Compound & Space group & System & Theory & Remark & Result \\
\hline
LiAlC & P4/nmm & (001) surface & ML-DFT (r2SCAN) & - & ionization potential 2.33 eV \\
trigonal MgCl$_2$(0001) on top of orthorhombic InBr(110) & - & - & ML-r²SCAN+rVV10 & this method failed a lab check & ideal work of separation (W$_{sep}$) 0.17 J/m^2 \\
Y$_6$Bi$_5$Sb & No. 12 & - & ML-r²SCAN+rVV10 & - & formation energy -1.21 eV per atom \\
Na2Mn6Tc4WO21 & P-6m2 & - & ML-r²SCAN+U & - & formation energy -1.92 eV per atom \\
Ge/GaP$_{0.1875}$As$_{0.8125}$ heterojunction on Si$_{0.4375}$Ge$_{0.5625}$(001) & - & - & ML-HSE06 + spin-orbit coupling & this method failed a lab check & valence band offset ΔE$_v$ (positive if lower in GaAs$_{0.8125}$P$_{0.1875}$) 0.68 eV \\
Ti5S & C2/m & - & ML-DFT (PBEsol) & - & bulk modulus B$_0$ 127 GPa \\
Ac$_2$P$_3$N$_7$ & No. 15 & neutral V$_{N}$, nitrogen chemical potential at its upper limit & ML-DFT (r2SCAN) & - & ΔE$_f$ 3.34 eV \\
Cu$_2$AlBSe$_4$ & No. 82 & Ge$_{Al}$ & ML-r²SCAN with HSE06 band edges & further charges may be stable & (0/-) CTL above the VBM 1.54 eV \\
Ga$_{0.0625}$Al$_{0.9375}$As/Al$_{0.8125}$In$_{0.1875}$P heterojunction on GaP(001) & - & - & ML-HSE06 + spin-orbit coupling & this method failed a lab check & conduction band offset ΔE$_c$ (positive if lower in Al$_{0.9375}$Ga$_{0.0625}$As) -0.07 eV \\
CsBrF$_2$ & No. 141 & - & ML-hybrid DFT (HSE06) & - & estimated bandgap 4.60 eV \\
ScCu2Ga on Cd2SeTe(001) & - & - & ML-DFT (r2SCAN) & - & interface energy per unit area -0.48 J/m^2 \\
BiRhRuO$_6$(100) surface & No. 7 & - & ML-r²SCAN+rVV10 & - & γ$_{surf}$ 1.05 J/m^2 \\
amorphous SiO$_2$/HfO$_2$ with a mixed-oxide dipole layer (50% Te, 50% V) & - & - & ML-DFT (r2SCAN) & a learned potential made the glass; this method failed a lab check; the HfO2 is largely crystalline & change in threshold voltage -0.665 V \\
La$_3$BiS$_6$ & No. 36 & - & ML-r²SCAN+rVV10 & - & mean κ$_{lat}$ at 300 K with no phonon–isotope scattering (r2SCAN phonon BTE) 1.36 W/m-K \\
Fe4GaTe8 & F-43m & (210) surface & ML-DFT (r2SCAN) & - & workfunction 4.97 eV \\
K$_6$Zr$_3$Zn$_2$HgSe$_4$S$_8$ & No. 31 & - & ML-r²SCAN+rVV10 & - & formation energy -1.46 eV per atom \\